Estimates, from a fitted model

For each compound: ML-estimated lattice constant c [Å]; ML-estimated melting point [K]
hexagonal Ag0.96K0.04CoO2.058 (P63/mmc, hexagonal) 17.48 1604
Cs4HgBr6 (P4/mnc) 12.24 753
tetragonal SnRb2CdSe4 (I-42m, tetragonal) 7.53 1040
rhombohedral AgTmS2 (R-3m, rhombohedral) 13.15 1510
Hf2SN (P63/mmc) 10.88 2883
tetragonal CaRb2SiO4 (I-42m, tetragonal) 9.27 1556
tetragonal SbI (P42/ncm, tetragonal) 12.12 581
KCs2BN2 (I4/mmm) 11.01 844
hexagonal Na2Sr6P2Ru2O17 (P63/mmc, hexagonal) 14.01 1581
TlGe2 (P63/mmc) 7.08 559
hexagonal Gd0.32La1.68Ni7 (P63/mmc, hexagonal) 13.63 1506
AlH12Cl3O3F6 (R3c) 10.23 326
hexagonal Tl3Er5 (P63/mcm, hexagonal) 6.03 1571
tetragonal Sm0.65Y1.35Sb (I4/mmm, tetragonal) 14.34 2116
tetragonal Pd5Sn2Tb (I4/mmm, tetragonal) 9.44 1555
tetragonal Sc2Hf2Na2O (I4/mmm, tetragonal) 14.73 1419
Rb3V2S2F7 (P63/mmc) 11.54 882
hexagonal Mo2NiTiC2 (P63/mmc, hexagonal) 11.32 2074
tetragonal Sc3Ge2 (P4/mbm, tetragonal) 5.30 2127
hexagonal WZnNb (P-62m, hexagonal) 6.56 1914
tetragonal Cu4Si4Bi4Pb4ClO28 (I4/m, tetragonal) 7.82 1215
tetragonal BiNaF4 (I41/a, tetragonal) 11.33 918
tetragonal Fe2TlS2 (I4/mmm, tetragonal) 10.77 1182
rhombohedral AuFeI6 (R-3, rhombohedral) 13.20 552